Estimates for ideal, clean interfaces

Task: estimate the surrogate r2SCAN+rVV10 result for the ScAuSn(110) [F-43m]/LaTaO4(100) [P2_1/c] interface.
Answer: work of separation W_sep 1.02 J m-2

Q: What does surrogate r2SCAN+rVV10 give for the LiGa(100) [Fd-3m]/KNO3(11-20) [R3m] interface (remark: this method failed a lab check: work of separation)?
A: The work of separation W_sep is 1 J m-2.

Task: estimate the surrogate r2SCAN+rVV10 result for Fm-3m Pt(110) on R-3m BaSiF6(11-20) (remark: this method failed a lab check: work of separation).
Answer: work of separation W_sep 0.42 J m-2

Q: What does surrogate r2SCAN+rVV10 give for P63/mmc AuSn(10-10) on P-421c Pd4S(110)?
A: The work of separation W_sep is 2.64 J m-2.

Q: What does surrogate r2SCAN+rVV10 give for the NbRh3(110) [Pm-3m]/MgPd(110) [Pm-3m] interface?
A: The work of separation W_sep is 3.26 J m-2.

Task: estimate the surrogate r2SCAN+rVV10 result for Os(0001) on Sn-ended CaSnO3(010) (orthorhombic perovskite structure) (remark: this method failed a lab check: a work of adhesion's change between two substrates).
Answer: work of separation W_sep 2.17 J m-2

Q: What does surrogate r2SCAN+rVV10 give for the Sb(0001) [R-3m]/Hf2N2S(0001) [P-3m1] interface (remark: this method failed a lab check: work of separation)?
A: The work of separation W_sep is 0.39 J m-2.

Q: What does surrogate r2SCAN+rVV10 give for the NiSi(111) [Pnma]/TiRu(111) [Pm-3m] interface?
A: The work of separation W_sep is 4.75 J m-2.

Task: estimate the surrogate r2SCAN+rVV10 result for the ScPt3(100) [Pm-3m]/GaP(100) [F-43m] interface (remark: this method failed a lab check: work of separation).
Answer: work of separation W_sep 3.68 J m-2

Task: estimate the surrogate r2SCAN+rVV10 result for P6/mmm HfB2(0001) on Pm-3m VIr3(111).
Answer: work of separation W_sep 6.16 J m-2

Task: estimate the surrogate r2SCAN+rVV10 result for the TaN-terminated Ta2N(−12−11)–AgMg(110) interface (remark: this method has passed no lab check, and failed one on pairs that react).
Answer: work of separation W_sep 2.31 J m-2

Task: estimate the surrogate r2SCAN+rVV10 result for the TbMg(100) [Pm-3m]/Pt2Si(100) [I4/mmm] interface.
Answer: work of separation W_sep 3.7 J m-2